{"formula": "Pr₂Pd₂Ag", "sg": "P4/mbm, no. 127", "xc": "ML-DFT (r2SCAN)", "remark": "probably metallic, and in good metals electrons carry most of the heat", "minimum lattice thermal conductivity [W/(m·K)]": 0.47}
{"formula": "WZrV₂Ge₂", "sg": "P2₁, no. 4", "xc": "ML-DFT (r2SCAN)", "remark": "probably metallic, and in good metals electrons carry most of the heat", "minimum lattice thermal conductivity [W/(m·K)]": 1.1}
{"formula": "BaCo₂O₄", "sg": "Cmcm, no. 63", "xc": "ML-DFT (r2SCAN)", "minimum lattice thermal conductivity [W/(m·K)]": 1.4}
{"formula": "YSc₂CdC", "sg": "P2₁2₁2₁, no. 19", "xc": "ML-DFT (r2SCAN)", "remark": "probably metallic, and in good metals electrons carry most of the heat", "minimum lattice thermal conductivity [W/(m·K)]": 0.9}
{"formula": "Sr2RuNbO6", "sg": "P21/c", "xc": "ML-DFT (r2SCAN)", "remark": "probably metallic, and in good metals electrons carry most of the heat", "minimum lattice thermal conductivity [W/(m·K)]": 1.4}
{"formula": "Zr₂Ge₂Pb₄N", "sg": "I4₁/amd, no. 141", "xc": "ML-DFT (r2SCAN)", "remark": "probably metallic, and in good metals electrons carry most of the heat", "minimum lattice thermal conductivity [W/(m·K)]": 0.43}
{"formula": "LaPdHg2Ga2", "sg": "P-6m2", "xc": "ML-DFT (r2SCAN)", "remark": "probably metallic, and in good metals electrons carry most of the heat", "minimum lattice thermal conductivity [W/(m·K)]": 0.47}
{"formula": "Ca₄SiP₄", "sg": "P4₂/nmc, no. 137", "xc": "ML-DFT (r2SCAN)", "minimum lattice thermal conductivity [W/(m·K)]": 1.0}
{"formula": "LaZr2Zn3NiP4", "sg": "P4/mmm", "xc": "ML-DFT (r2SCAN)", "remark": "probably metallic, and in good metals electrons carry most of the heat", "minimum lattice thermal conductivity [W/(m·K)]": 0.9}
{"formula": "Y₃Ni₂AlZn₃", "sg": "P-62m, no. 189", "xc": "ML-DFT (r2SCAN)", "remark": "probably metallic, and in good metals electrons carry most of the heat", "minimum lattice thermal conductivity [W/(m·K)]": 0.74}
{"formula": "CoVPuO6", "sg": "P42nm", "xc": "ML-r²SCAN+U", "minimum lattice thermal conductivity [W/(m·K)]": 1.4}
{"formula": "Gd₃BiAsO", "sg": "P2₁/m, no. 11", "xc": "ML-r²SCAN+rVV10", "remark": "probably metallic, and in good metals electrons carry most of the heat", "minimum lattice thermal conductivity [W/(m·K)]": 0.51}